Values estimated by a neural network for known or invented materials (not simulated directly)

crystal, symmetry, system, theory, remark, result
ZnGeAs2(110)/cubic GaN(110), -, -, ML-r²SCAN+rVV10 with HSE06 band edges, -, VBO (film relative to the substrate) 1.77 eV
KSrSb (110) surface, No. 216, -, ML-r2SCAN, -, surface formation energy 0.40 J m-2
Nb2Pd3Se8, No. 55, H_Se, ML-HSE06, further charges may be stable, charge-state transition level (+/0) referenced to the VBM 0.58 eV
scandium monosulfide, No. 194, "interstitial scandium (Sc_i) diffusion, path: the easiest", ML-r²SCAN on a learned potential's paths, -, E_mig 1.26 eV
HgZn3Te4, Pmn21, Co on Hg's site, ML-HSE06, further charges may be stable, charge-state transition level (0/−) referenced to the VBM 1.29 eV
C7H20ClO2PSi2, P-1, (112) surface, an ML model of the study of adsorption in HSE06 (starting from r²SCAN's structures), -, HSE06 adsorption energy of F 1.13 eV
SrY6Ge8O26, P2/m, "O migration by the interstitial mechanism, charge: -2, path: the easiest", ML-HSE06 on a learned potential's paths, -, E_mig 1.08 eV
La2YAlC, P4/mmm, -, ML-r2SCAN, -, bulk modulus 65 GPa
WIr, Pmma, "neutral W vacancy, W-rich", ML-r2SCAN, -, formation energy E_f 3.31 eV
bilayer In2Si2O5(OH)4 (space group 1), -, -, ML-r²SCAN+rVV10, this method failed a lab check, W_sep 0.426 J m-2
HfTiMn2CuIr7, P4/nmm, -, ML-r2SCAN, -, E_form -0.58 eV/atom
ZrNbSn, I4/mmm, (112) surface, ML-r2SCAN, -, surface formation energy 1.63 J m-2
La2(CO2)3, R-3c, "C and O on each other's sites, charge: 0", ML-r2SCAN, -, formation energy of a close antisite pair 6.00 eV
Ho2B, P63/mmc, -, ML-r2SCAN, 4f levels left out, estimated energy gap 0.00 eV
amorphous Si69Hf27Ta4 oxynitride with 32% N, -, -, ML-r²SCAN+rVV10, a learned potential made the glass, modulus of elasticity 122 GPa
Zr2SbSe6, No. 12, "paired Zr-on-Sb and Sb-on-Zr antisites, charge: 0", ML-r²SCAN+rVV10, -, formation energy of a close antisite pair -0.04 eV